Estimated by a model fitted to DFT

ML-estimated HSE06 gives N$_{i}$–Re$_{Hf}$ in monoclinic HfO$_2$ (No. 14) a binding energy E$_b$ (Re$_{Hf}^{3+}$ + N$_{i}^{2+}$ → (Re$_{Hf}$-N$_{i}$)$^{5+}$, positive = bound) of -1.32 eV.
surrogate HSE06 gives Co$_{i}$–B$_{C}$ in 4H-SiC a binding energy E$_b$ (B$_{C}^{1-}$ + Co$_{i}^{2+}$ → (B$_{C}$-Co$_{i}$)$^{1+}$, positive = bound) of 1.86 eV.
ML-estimated HSE06 gives S$_{O}$–Fe$_{Zn}$ in B4 ZnO a binding energy E$_b$ (Fe$_{Zn}^{0}$ + S$_{O}^{0}$ → (Fe$_{Zn}$-S$_{O}$)$^{0}$, positive = bound) of 0.12 eV.
ML-HSE06 predicts that Mo on Al's site next to P on Al's site in theta-Al2O3 (C2/m) has a binding energy E$_b$ (Mo$_{Al}^{3+}$ + P$_{Al}^{2+}$ → (Mo$_{Al}$-P$_{Al}$)$^{5+}$, positive = bound) of -2.5 eV.
ML-estimated HSE06 gives Zn on Si's site next to interstitial N in diamond cubic Si (Fd-3m) a binding energy E$_b$ (Zn$_{Si}^{1-}$ + N$_{i}^{1+}$ → (Zn$_{Si}$-N$_{i}$)$^{0}$, positive = bound) of 1.55 eV.
ML-HSE06 gives Na$_{Ge}$–N$_{O}$ in alpha-quartz GeO$_2$ a binding energy E$_b$ (N$_{O}^{1+}$ + Na$_{Ge}^{1+}$ → (N$_{O}$-Na$_{Ge}$)$^{2+}$, positive = bound) of 4.09 eV.
ML-estimated HSE06 predicts that P$_{Al}$–Nb$_{Al}$ in wurtzite AlN has a binding energy E$_b$ (neutral pair from neutral constituents, positive = bound) of 1.19 eV.
ML-HSE06 gives La$_{Sc}$–La$_{Sc}$ in cubic Sc$_2$O$_3$ (No. 206) a binding energy E$_b$ (E$_F$ at midgap, positive = bound) of 0.09 eV.
ML-predicted HSE06 gives Na$_{Ga}$–F$_{N}$ in α-GaN a binding energy E$_b$ (neutral pair from neutral constituents, positive = bound) of 6.68 eV.
surrogate HSE06 predicts that Sn$_{Zn}$–Mg$_{Ga}$ in ZnGaInO$_4$ (No. 10) (modeled as an ordered alloy) has a binding energy E$_b$ (neutral pair from neutral constituents, positive = bound) of 3.32 eV.
ML-HSE06 gives Ni$_{i}$–F$_{i}$ in m-ZrO$_2$ a binding energy E$_b$ (F$_{i}^{1-}$ + Ni$_{i}^{1-}$ → (F$_{i}$-Ni$_{i}$)$^{2-}$, positive = bound) of 0.22 eV.
ML-estimated HSE06 predicts that Sn$_{Ga}$–N$_{O}$ in beta-Ga$_2$O$_3$ (No. 12) has a binding energy E$_b$ (neutral pair from neutral constituents, positive = bound) of 2.48 eV.